Surrogate-model predictions

According to ML-estimated r²SCAN+rVV10, Na(110) on N-terminated antiperovskite-structured Ti3AlN(001) (remark: this method has passed no lab check, and failed one on pairs that react) has an interfacial work of separation of 0.84 J m⁻².
At the ML-estimated r²SCAN+rVV10 level, Cr(110) on MoSi-ended Mo3Si(001) (A15 structure) (remark: this method has passed no lab check, and failed one on pairs that react) shows an interfacial work of separation of 4.57 J m⁻².
According to ML-estimated r²SCAN+rVV10, cubic BP(110) with a tetragonal TaMoN(001) overlayer (remark: this method failed a lab check: work of separation) has an interfacial work of separation of 1.48 J m⁻².
According to ML-estimated r²SCAN+rVV10, I4/mmm Na2HgO2(110) on Fm-3m PbTe(100) has an interfacial work of separation of 0.48 J m⁻².
According to ML-estimated r²SCAN+rVV10, R-3m AgInO2(11-20) on Pmc21 AlInN2(010) [wurtzite (10-10)] has an interfacial work of separation of 2.39 J m⁻².
At the ML-estimated r²SCAN+rVV10 level, P6/mmm AlB2(10-11) on Fm-3m PaAs(100) shows an interfacial work of separation of 1.82 J m⁻².
At the ML-estimated r²SCAN+rVV10 level, chalcopyrite CuBS2(101) with a cubic Mo3Ge(100) overlayer (remark: this method failed a lab check: work of separation) shows an interfacial work of separation of 2.41 J m⁻².
At the ML-estimated r²SCAN+rVV10 level, hexagonal InN(11-20) with an α-Ga(111) overlayer (remark: this method failed a lab check: work of separation) shows an interfacial work of separation of 2.02 J m⁻².
According to ML-estimated r²SCAN+rVV10, cubic CuI(110) with a β-Ta2N(11-2-1) overlayer (remark: this method failed a lab check: work of separation) has an interfacial work of separation of 1.52 J m⁻².
At the ML-estimated r²SCAN+rVV10 level, P21/m HfTe3(001) on P63/mmc Lu(10-10) shows an interfacial work of separation of 2.2 J m⁻².
According to ML-estimated r²SCAN+rVV10, fcc Au(100) with a hexagonal V2AlC(0001) overlayer has an interfacial work of separation of 4.09 J m⁻².
At the ML-estimated r²SCAN+rVV10 level, zircon-type CaCrO4(101) with a hexagonal Cd(10-11) overlayer (remark: this method failed a lab check: work of separation) shows an interfacial work of separation of 0.62 J m⁻².
According to ML-estimated r²SCAN+rVV10, P4/mmm TiAlN2(001) [rock salt (100)] on Fm-3m Co2FeAl(100) has an interfacial work of separation of 5.07 J m⁻².
According to ML-estimated r²SCAN+rVV10, rhombohedral BaSnF6(10-10) with an orthorhombic AlGaN2(100) [wurtzite (11-20)] overlayer has an interfacial work of separation of 1.87 J m⁻².
At the ML-estimated r²SCAN+rVV10 level, fcc Al(100) with a 1T-PtTe2(0001) overlayer shows an interfacial work of separation of 0.77 J m⁻².
At the ML-estimated r²SCAN+rVV10 level, tetragonal TaP(101) with a cubic Ir(110) overlayer shows an interfacial work of separation of 4.92 J m⁻².
At the ML-estimated r²SCAN+rVV10 level, CuAu(101) on ilmenite-structured ZnTiO3(0001) (remark: this method failed a lab check: a work of adhesion's change between two substrates) shows an interfacial work of separation of 1.02 J m⁻².
According to ML-estimated r²SCAN+rVV10, P63/mmc Tb(0001) on Cmcm SrSn(001) has an interfacial work of separation of 1.6 J m⁻².
According to ML-estimated r²SCAN+rVV10, orthorhombic YSi(111) with a bcc V(100) overlayer has an interfacial work of separation of 3.05 J m⁻².
At the ML-estimated r²SCAN+rVV10 level, zircon-type CaCrO4(100) with a rhombohedral SrSn2As2(0001) overlayer (remark: this method failed a lab check: work of separation) shows an interfacial work of separation of 0.39 J m⁻².
At the ML-estimated r²SCAN+rVV10 level, Pm-3m VTc(100) on P42/ncm AuI(001) (remark: this method failed a lab check: work of separation) shows an interfacial work of separation of 1.47 J m⁻².
At the ML-estimated r²SCAN+rVV10 level, fluorite-type PtIn2(111) with a CsCl-type SmRh(110) overlayer shows an interfacial work of separation of 1.97 J m⁻².
According to ML-estimated r²SCAN+rVV10, cubic Ca(111) with an antifluorite Rh2P(110) overlayer has an interfacial work of separation of 2.9 J m⁻².
At the ML-estimated r²SCAN+rVV10 level, tetragonal V3B2(110) with a tetragonal TiAl(110) overlayer shows an interfacial work of separation of 4.5 J m⁻².
At the ML-estimated r²SCAN+rVV10 level, tetragonal InGaSb2(100) [zincblende (110)] with a trigonal Ag2F(01-11) overlayer (remark: this method failed a lab check: work of separation) shows an interfacial work of separation of 1.24 J m⁻².
According to ML-estimated r²SCAN+rVV10, CsCl-type NdCd(100) with an α-Pt2Si(100) overlayer has an interfacial work of separation of 3.64 J m⁻².
At the ML-estimated r²SCAN+rVV10 level, I4/mcm Ir3Si(110) on I4/mmm BaO2(001) (remark: this method failed a lab check: work of separation) shows an interfacial work of separation of 2.31 J m⁻².
According to ML-estimated r²SCAN+rVV10, La(001) on ZrO2(210) (polar orthorhombic hafnia type) (remark: this method failed a lab check: a work of adhesion's change between two substrates) has an interfacial work of separation of 1.66 J m⁻².
According to ML-estimated r²SCAN+rVV10, rutile RuO2(100) with a cubic YPt3(110) overlayer has an interfacial work of separation of 2.51 J m⁻².
At the ML-estimated r²SCAN+rVV10 level, rhombohedral KErTe2(10-14) with a B2 TiTc(110) overlayer (remark: this method failed a lab check: work of separation) shows an interfacial work of separation of 1.64 J m⁻².
At the ML-estimated r²SCAN+rVV10 level, Ti(0001) on δ-MoN-structured MoN(10−10) (remark: this method has passed no lab check, and failed one on pairs that react) shows an interfacial work of separation of 4.96 J m⁻².
At the ML-estimated r²SCAN+rVV10 level, cubic Rb2S(110) with a perovskite LaRhO3(100) overlayer shows an interfacial work of separation of 1.06 J m⁻².